Properties predicted by machine learning for real and hypothetical materials (not calculations):

With ML-DFT-r2SCAN, we obtain for the (110) face of Zr8VNi7Bi8 [F-43m] a surface energy of 1.40 J/m2.

Calculations on the (001) face of Sc11InGa12N24 [Pm] with ML-DFT-r2SCAN yield a surface energy of 1.49 J/m2.

With ML-DFT-r2SCAN, we obtain for the (11-20) surface of Th10Ti3Al7N7 [P63/mcm] a surface energy of 1.41 J/m2.

Calculations on the (100) face of Ta2C2Si [C2/c] with ML-DFT-r2SCAN yield a surface energy of 1.74 J/m2.

Calculations on the (100) face of ScCuZn4 [P1] with ML-DFT-r2SCAN yield a surface energy of 1.33 J/m2.

With ML-r2SCAN+rVV10, we obtain for the (012) face of RbPbCl3 [Pnma] a surface energy of 0.27 J/m2.

With ML-DFT-r2SCAN, we obtain for the (101) face of BaCu3O4 [P2/m] a surface energy of 0.74 J/m2.

Calculations on the (100) face of ordered CuIn0.5Ga0.5Se2 [I-4] with ML-r2SCAN+rVV10 yield a surface energy of 0.80 J/m2.

Calculations on the (110) surface of LuPd2Ge [Pnma] with ML-DFT-r2SCAN yield a surface energy of 1.39 J/m2.

Calculations on the (021) face of Ti2Bi4AlSn [Cc] with ML-DFT-r2SCAN yield a surface energy of 0.57 J/m2.

With ML-DFT-r2SCAN, we obtain for the (100) face of Ba2YSbO6 [Fm-3m] a surface energy of 1.19 J/m2.

Calculations on the (331) surface of Ba2GaTaO6 [Fm-3m] with ML-DFT-r2SCAN yield a surface energy of 1.28 J/m2.

Calculations on the (111) surface of Ta4OsC3 [Amm2] with ML-DFT-r2SCAN yield a surface energy of 2.61 J/m2.

With ML-r2SCAN+rVV10, we obtain for the (111) surface of BaMo2O6 [Cmce] a surface energy of 0.89 J/m2.

With ML-DFT-PBEsol, we obtain for the (130) face of Zr2N [Cmcm] a surface energy of 1.80 J/m2.

Calculations on the (110) face of DyCo9Si2 [I4_1/amd] with ML-DFT-r2SCAN yield a surface energy of 2.22 J/m2.

Calculations on the (104) face of Hf4TaErAl2 [Amm2] with ML-DFT-r2SCAN yield a surface energy of 1.86 J/m2.

With ML-DFT-r2SCAN, we obtain for the (010) face of SrGaAlAs2S [Pmn2_1] a surface energy of 0.58 J/m2.

Calculations on the (112) face of Y2Pd8As [P4/mmm] with ML-DFT-r2SCAN yield a surface energy of 1.45 J/m2.

With ML-DFT-r2SCAN, we obtain for the (01-18) face of Lu2Rh3Ge [R-3m] a surface energy of 1.74 J/m2.

Calculations on the (110) surface of SrHf3S6 [C2/m] with ML-r2SCAN+rVV10 yield a surface energy of 0.70 J/m2.

Calculations on the (0001) face of Cu12Ag36Po5Te2 [P-3] with ML-DFT-r2SCAN yield a surface energy of 0.15 J/m2.

Calculations on the (110) face of HfRuAgGa [F-43m] with ML-DFT-r2SCAN yield a surface energy of 1.43 J/m2.

With ML-r2SCAN+rVV10, we obtain for the (02-21) face of K4CaBr6 [R-3c] a surface energy of 0.29 J/m2.

With ML-DFT-r2SCAN, we obtain for the (10-10) face of ZrHfAl [P-62m] a surface energy of 2.02 J/m2.

With ML-r2SCAN+rVV10, we obtain for the (011) face of AgInTe2 [Pna2_1] a surface energy of 0.36 J/m2.

With ML-DFT-r2SCAN, we obtain for the (010) face of NbSe5 [Cmcm] a surface energy of 0.06 J/m2.

Calculations on the (001) face of K14CdSn7Hg7S29 [C2] with ML-r2SCAN+rVV10 yield a surface energy of 0.37 J/m2.

Calculations on the (10-12) face of TiMnSn [P6_3/mmc] with ML-DFT-r2SCAN yield a surface energy of 1.20 J/m2.

With ML-DFT-r2SCAN, we obtain for the (001) face of Ti9O2As8 [C2/m] a surface energy of 0.58 J/m2.

With ML-DFT-r2SCAN, we obtain for the (21-34) surface of Yb3InO6 [R-3] a surface energy of 1.34 J/m2.

Calculations on the (151) surface of Hf2GaIn3 [Cmmm] with ML-DFT-r2SCAN yield a surface energy of 1.18 J/m2.